Estimates from a network trained on simulations for materials that may not exist (not calculations):

With ML-HSE06+SOC, we obtain for the junction between Al₀.₈₁₂₅Ga₀.₁₈₇₅As₀.₄₃₇₅Sb₀.₅₆₂₅ and GaP₀.₁₂₅Sb₀.₈₇₅ grown on GaSb(001) (remark: this method failed a lab check) an electron barrier from the first layer into the second of -0.30 eV. Calculations on K₁₂Nb₃SbS₁₆ (No. 2) with ML-r²SCAN (remark: without LO-TO splitting) yield a highest zone-center phonon of 451 cm⁻¹. Calculations on O solute in Pd at 800 K with ML-r²SCAN yield a free energy of segregation to grain boundaries of -0.51 eV. With ML-r²SCAN+rVV10, we obtain for Ge₀.₃₅B₀.₂₇Zr₀.₂₃Si₀.₁₅O₁.₈₆₅ glass (remark: a learned potential made the glass) a formation energy of -2.53 eV/atom.